Surrogate-model predictions

| compound | case | functional | E_B (neutral) [eV] |
|---|---|---|---|
| 3C-SiC | Mo on C's site next to interstitial O | surrogate HSE06 | 0.57 |